# Output of a DFT surrogate for real and hypothetical materials (not calculations)

We ran ML-r2SCAN with HSE06 band edges on hydrogen in an interstitial position in ordered Hf0.75Ti0.25O2 (P-1) (remark: further charges may be stable) and found that its (0/-1) CTL above the VBM is 4.26 eV.
We ran ML-r2SCAN+rVV10 with HSE06 band edges on a tantalum-for-selenium substitution in In4HgAs4Se (R3m) (remark: further charges may be stable) and found that its (0/-1) CTL above the VBM is 0.28 eV.
When a nitrogen-for-oxygen substitution in lanthanum zirconium oxide (La2Zr2O7) (C2/m) is calculated with ML-r2SCAN with HSE06 band edges (remark: further charges may be stable), the (0/-1) CTL above the VBM is 2.10 eV.
We ran ML-r2SCAN with HSE06 band edges on the oxygen self-interstitial in CdCa5O6 (C2/m) (remark: further charges may be stable) and found that its (0/-1) CTL above the VBM is 3.01 eV.